# Machine-learning estimates (not first-principles results)

Formula & Space group & Case & Method & Remark & Result \\
\hline
Hf4NH5(0001) surface & No. 166 & - & ML-DFT (r2SCAN) & - & work function φ 3.9 eV \\
NaSmP2S6 & No. 16 & - & ML-DFT (r2SCAN) & - & ε_inf 4.8 \\
Zn7Al3 & C2/m & - & ML-DFT (r2SCAN) & - & bulk modulus B 84 GPa \\
film of Ta(110) on AlInP2(100) [zincblende (110)] & - & - & ML-r2SCAN+rVV10 with HSE06 band edges & this method failed a lab check & n-type Schottky barrier 0.7 eV \\
a-Ti0.46La0.45Al0.09O1.48N0.16 & - & - & ML-r2SCAN+rVV10 & a learned potential made the glass & volumetric mass density 5.2 g cm⁻³ \\
TmTa2B6(11-21) surface & No. 191 & - & ML-RPBE & - & energy of adsorption of CH3 (GGA-RPBE) 0.2 eV \\
NaTi2In5Rh28 & No. 186 & - & ML-DFT (r2SCAN) & - & predicted band gap E_g 0.0 eV \\
Cmc21 Bi2SiO5(100) on P-3m1 BaMg2P2(10-11) & - & - & ML-r2SCAN+rVV10 with HSE06 band edges & - & valence band offset (Bi2SiO5 relative to BaMg2P2) -2.3 eV \\
Sr2Sc2Te5 & No. 62 & - & ML-hybrid DFT (HSE06) & - & predicted band gap E_g 1.3 eV \\
a-Ta2O5-Bi2O3 (35 mol% Bi2O3, balance Ta2O5) & - & - & ML-r2SCAN+rVV10 & a learned potential made the glass & energy of formation ΔE_f -2.6 eV/atom \\
K2NaV4O6F6 & No. 2 & - & ML-r2SCAN+U & - & bulk modulus B 61 GPa \\
Sr4Zr3Si(BO3)8 & No. 148 & - & ML-DFT (r2SCAN) & - & ε_s 11 \\
GaAs0.3125Sb0.6875/In0.125Al0.8125Ga0.0625P on GaAs(001) & - & - & ML-HSE06 + SOC & this method failed a lab check & valence band offset (GaAs0.3125Sb0.6875 relative to In0.125Al0.8125Ga0.0625P) 1.7 eV \\
Ga5Ag12Sn6Ge10 & No. 14 & - & ML-r2SCAN+rVV10 & without LO-TO splitting & ω_max(Γ) 228 1/cm \\
La2MoN3 & C2/m & (110) surface & ML-RPBE & - & RPBE-calculated hydrogen adsorption energy ΔE_H* -0.6 eV \\
CaCeGeO5 & No. 15 & - & ML-DFT (r2SCAN) & - & hole mass 2.5 m0 \\